Machine-learning estimates for real and hypothetical materials (not simulated directly).

When Si0.03125Ge0.96875/In0.4375Ga0.5625Sb on In0.5Ga0.5As(001) is calculated with ML-HSE06 + spin-orbit coupling (remark: this method failed a lab check), the barrier height for electrons going from Si₀.₀₃₁₂₅Ge₀.₉₆₈₇₅ to In₀.₄₃₇₅Ga₀.₅₆₂₅Sb is 0.41 eV.
When Zn0.625Cd0.375Se/In0.5Al0.5As0.875Sb0.125 on InP(001) is calculated with ML-HSE06 + spin-orbit coupling (remark: this method failed a lab check), the barrier height for electrons going from Zn₀.₆₂₅Cd₀.₃₇₅Se to In₀.₅Al₀.₅As₀.₈₇₅Sb₀.₁₂₅ is 0.22 eV.
We ran ML-HSE06 + spin-orbit coupling on the Ga₀.₈₇₅In₀.₁₂₅As/Al₀.₆₂₅Ga₀.₃₇₅As₀.₈₇₅Sb₀.₁₂₅ interface on GaAs(110) (remark: this method failed a lab check) and found that its barrier height for electrons going from In₀.₁₂₅Ga₀.₈₇₅As to Al₀.₆₂₅Ga₀.₃₇₅As₀.₈₇₅Sb₀.₁₂₅ is 0.31 eV.
When the Ga₀.₂₅Al₀.₇₅As/AlP₀.₀₆₂₅As₀.₉₃₇₅ interface on InP(001) is calculated with ML-HSE06 + spin-orbit coupling (remark: this method failed a lab check), the barrier height for electrons going from Al₀.₇₅Ga₀.₂₅As to AlAs₀.₉₃₇₅P₀.₀₆₂₅ is -0.12 eV.
When the Ge₀.₄₆₈₇₅Si₀.₅₃₁₂₅/Si₀.₅₆₂₅Ge₀.₃₄₃₇₅Sn₀.₀₉₃₇₅ interface on Si₀.₅Ge₀.₅(110) is calculated with ML-HSE06 + spin-orbit coupling (remark: this method failed a lab check), the barrier height for electrons going from Si₀.₅₃₁₂₅Ge₀.₄₆₈₇₅ to Si₀.₅₆₂₅Ge₀.₃₄₃₇₅Sn₀.₀₉₃₇₅ is -0.12 eV.
When the Zn₀.₆₈₇₅Mg₀.₃₁₂₅Se₀.₈₁₂₅Te₀.₁₈₇₅/In₀.₂₅Al₀.₆₈₇₅Ga₀.₀₆₂₅As interface on GaAs(001) is calculated with ML-HSE06 + spin-orbit coupling (remark: this method failed a lab check), the barrier height for electrons going from Zn₀.₆₈₇₅Mg₀.₃₁₂₅Se₀.₈₁₂₅Te₀.₁₈₇₅ to In₀.₂₅Al₀.₆₈₇₅Ga₀.₀₆₂₅As is 0.13 eV.
We ran ML-HSE06 + spin-orbit coupling on In0.5Ga0.5As/Si0.03125Ge0.96875 on Ge(110) (remark: this method failed a lab check) and found that its barrier height for electrons going from In₀.₅Ga₀.₅As to Si₀.₀₃₁₂₅Ge₀.₉₆₈₇₅ is 0.23 eV.
When the AlSb₀.₀₆₂₅As₀.₉₃₇₅/Al₀.₈₇₅In₀.₁₂₅P interface on AlAs₀.₁₂₅P₀.₈₇₅(001) is calculated with ML-HSE06 + spin-orbit coupling (remark: this method failed a lab check), the barrier height for electrons going from AlAs₀.₉₃₇₅Sb₀.₀₆₂₅ to In₀.₁₂₅Al₀.₈₇₅P is -0.03 eV.
When Al0.375Ga0.625As/In0.625Al0.375P on AlAs(001) is calculated with ML-HSE06 + spin-orbit coupling (remark: this method failed a lab check), the barrier height for electrons going from Al₀.₃₇₅Ga₀.₆₂₅As to In₀.₆₂₅Al₀.₃₇₅P is 0.00 eV.
We ran ML-HSE06 + spin-orbit coupling on the Ga₀.₈₇₅In₀.₁₂₅As/Hg₀.₂₅Zn₀.₅Mg₀.₂₅S interface on GaAs(110) (remark: this method failed a lab check) and found that its barrier height for electrons going from In₀.₁₂₅Ga₀.₈₇₅As to Hg₀.₂₅Zn₀.₅Mg₀.₂₅S is -0.21 eV.
When Si/Si0.875Ge0.09375Sn0.03125 on Si0.59375Ge0.40625(001) is calculated with ML-HSE06 + spin-orbit coupling (remark: this method failed a lab check), the barrier height for electrons going from Si to Si₀.₈₇₅Ge₀.₀₉₃₇₅Sn₀.₀₃₁₂₅ is 0.15 eV.
We ran ML-HSE06 + spin-orbit coupling on the GaP/Al₀.₂₅Ga₀.₇₅As₀.₇₅Sb₀.₂₅ interface on GaAs(001) (remark: this method failed a lab check) and found that its barrier height for electrons going from GaP to Al₀.₂₅Ga₀.₇₅As₀.₇₅Sb₀.₂₅ is 0.24 eV.